Machine-learning estimates, not calculations

{"formula": "α-Al2O3", "case": "Cl on the O sublattice with an interstitial Fe atom as its nearest neighbour", "xc": "estimated HSE06", "remark": "shallow levels aren't counted", "E(+2/+1) − E_VBM [eV]": 4.4}
{"formula": "monoclinic HfO2", "case": "titanium replacing a hafnium atom beside a lithium atom occupying a hafnium site", "xc": "ML-predicted HSE06", "remark": "shallow levels aren't counted", "E_C − ε(-3/-4) [eV]": 1.07}